Machine-learning estimates, not calculations

estimated r2SCAN+rVV10 gives P-6m2 WC(10-10)/Im-3m Li(100) a work of separation of 2.9 J/m².

estimated r2SCAN+rVV10 predicts that F-43m GaSb(110) on Ima2 Sr2In2O5(100) has a work of separation of 1.8 J/m².

estimated r2SCAN+rVV10 predicts that Fddd TiGe2(010)/I-42d AgInSe2(110) (remark: this method failed a lab check: work of separation) has a work of separation of 1 J/m².

estimated r2SCAN+rVV10 gives Fm-3m PtIn2(111)/Cmcm NiB(111) a work of separation of 1.9 J/m².